Machine-learning estimates, not calculations

Within surrogate r2SCAN+rVV10, BaO (001) covered by Al (001) (remark: this method failed a lab check: a work of adhesion's change between two substrates) is found to have an interfacial work of separation of 1.07 J/m².
Pm-3m LaSn3(110) on Amm2 BaTiO3(010) was studied in surrogate r2SCAN+rVV10 (remark: this method failed a lab check: work of separation), where its interfacial work of separation equals 1.23 J/m².
PtCoO2 (01−12) covered by Hf (0001) was studied in surrogate r2SCAN+rVV10 (remark: this method has passed no lab check, and failed one on pairs that react), where its interfacial work of separation equals 4.46 J/m².
a film of ZrB2 (0001) [P6/mmm] on RbLaO2 (10-14) [R-3m] was studied in surrogate r2SCAN+rVV10 (remark: this method failed a lab check: work of separation), where its interfacial work of separation equals 0.77 J/m².
Within surrogate r2SCAN+rVV10, a film of PdTe (10-11) [P6_3/mmc] on W2C (101) [Pbcn] is found to have an interfacial work of separation of 3.05 J/m².
Within surrogate r2SCAN+rVV10, Sc2O3 (110) covered by In (101) (remark: this method failed a lab check: a work of adhesion's change between two substrates) is found to have an interfacial work of separation of 0.76 J/m².
Within surrogate r2SCAN+rVV10, a film of Ni3Se2 (11-20) [R32] on SiO2 (01-11) [P3_221] (remark: this method failed a lab check: work of separation) is found to have an interfacial work of separation of 1.87 J/m².
a film of NbGa3 (101) [I4/mmm] on Ta (100) [Im-3m] was studied in surrogate r2SCAN+rVV10, where its interfacial work of separation equals 4.13 J/m².
Within surrogate r2SCAN+rVV10, a film of NbAu2 (10-10) [P6/mmm] on NdCd (100) [Pm-3m] is found to have an interfacial work of separation of 3.58 J/m².
a film of CaSnO3 (100) [Pnma] on ZrOS (110) [P2_13] was studied in surrogate r2SCAN+rVV10, where its interfacial work of separation equals 1.95 J/m².
Within surrogate r2SCAN+rVV10, a film of BiOBr (001) [P4/nmm] on ZnCl2 (100) [Pna2_1] is found to have an interfacial work of separation of 0.24 J/m².
a film of Cu3NbS4 (110) [P-43m] on LaGaO3 (100) [Pnma] was studied in surrogate r2SCAN+rVV10, where its interfacial work of separation equals 1.19 J/m².